Output of a DFT surrogate for real and hypothetical materials (not simulated directly)

ML-r²SCAN+rVV10 gives orthorhombic Cd₂Ge₂Te₅ (010) (Pna2₁, No. 33) an occupied surface-state energy relative to the VBM of 0.158 eV.

ML-r²SCAN+U gives the (010) surface of Cu3Mo4(PO4)6 (P-1) an occupied surface-state energy relative to the VBM of 0.166 eV.

ML-DFT-r2SCAN predicts that the (210) surface of SrSe2 (Pna21) has an occupied surface-state energy relative to the VBM of 0.217 eV.

ML-DFT-r2SCAN predicts that the (01-12) surface of CaGa2Sb2O7 (R32) has an occupied surface-state energy relative to the VBM of 0.444 eV.

ML-DFT-r2SCAN gives triclinic BaF₆Ru (1-10) (P-1, No. 2) an occupied surface-state energy relative to the VBM of 0.227 eV.

ML-DFT-r2SCAN gives the (100) surface of ZrSiO4 (I41/amd) an occupied surface-state energy relative to the VBM of 0.400 eV.

ML-r²SCAN+U predicts that rhombohedral Mg₄NiO₅ (11-20) (R-3m, No. 166) has an occupied surface-state energy relative to the VBM of 0.266 eV.

ML-r²SCAN+U gives the (0001) surface of NaInUCl6 (P-31c) an occupied surface-state energy relative to the VBM of 0.166 eV.

ML-r²SCAN+rVV10 gives orthorhombic Ba₂BiInSe₅ (100) (Cmc2₁, No. 36) an occupied surface-state energy relative to the VBM of 0.120 eV.

ML-DFT-r2SCAN gives orthorhombic niobium pentoxide (203) (Pmma, No. 51) an occupied surface-state energy relative to the VBM of 0.62 eV.

ML-DFT-r2SCAN predicts that orthorhombic BeS₂Zn (010) (Pmc2₁, No. 26) has an occupied surface-state energy relative to the VBM of 0.300 eV.

ML-r²SCAN+U gives the (011) surface of Rb2KCoF6 (Immm) an occupied surface-state energy relative to the VBM of 0.229 eV.